Estimates from a network trained on simulations (not calculations)

ML-r2SCAN+rVV10 gives YPO4(100) (I4_1/amd) with an Ir(100) (Fm-3m) overlayer (remark: this method failed a lab check) a work of interfacial separation of 1.07 J m-2.

ML-r2SCAN+rVV10 predicts that Pm-3m YMg(100) on I4mm CaSrTi2O6(110) [perovskite (100)], fit 2 (remark: this method failed a lab check) has a work of interfacial separation of 3.30 J m-2.